Calculated results with some random noise added

According to approximate HSE06, substitutional S on the O site next to substitutional C on the O site in baddeleyite-type hafnium oxide (remark: a level of C_O–S_O may be missing) has a binding energy of the complex (> 0 is attractive) for C_O•• + S_O× → (C_O–S_O)•• of 1.43 eV. According to approximate HSE06, substitutional Si on the Hf site next to substitutional Al on the Zr site in HZO (space group Pc, no. 7) (ordered alloy structure) (remark: the host may rearrange around Al_Zr–Si_Hf(+2); the host may rearrange around Al_Zr(+1)) has a binding energy of the complex (> 0 is attractive) for Fermi level at the host's own trapped hole's level of 1.16 eV. At the approximate HSE06 level, substitutional Zn on the Ga site next to substitutional Si on the Ga site in gallium nitride shows a binding energy of the complex (> 0 is attractive) for Fermi energy at mid-gap of 0.38 eV. At the approximate HSE06 level, Fe on Ga's site next to Zn on Ga's site in β-Ga2O3 (space group C2/m) shows a binding energy of the complex (> 0 is attractive) for Fe_Ga× + Zn_Ga′ → (Fe_Ga–Zn_Ga)′ of 0.32 eV. At the approximate HSE06 level, substitutional Hf on the Zr site next to substitutional Ga on the Zr site in m-zirconia shows a binding energy of the complex (> 0 is attractive) for Ga_Zr× + Hf_Zr× → (Ga_Zr–Hf_Zr)× of -0.11 eV.